Machine-learning estimates, not calculations

formula, functional, remark, work of separation [J/m²]
MoP(0001) (P-6m2) on top of Zr5Al3C(10-10) (P63/mcm), ML-predicted r2SCAN+rVV10, -, 4.36
C2/c Ta6S(100) on Pm-3n Nb3Pt(110), ML-predicted r2SCAN+rVV10, -, 4.98
P42/mnm RuO2(110) on Fm-3m CdF2(110), ML-predicted r2SCAN+rVV10, this method failed a lab check: work of separation, 1.07
Na(100) (Im-3m) on top of AlInP2(112) (P-4m2) [zincblende (110)], ML-predicted r2SCAN+rVV10, this method failed a lab check: work of separation, 1.02